Estimates for ideal, clean interfaces

Within ML-r²SCAN+rVV10, Pm-3m HoHg(111) on I-42d AgInSe2(110) (remark: this method failed a lab check: work of separation) is found to have a work of separation (WoS) of 2.3 J m⁻².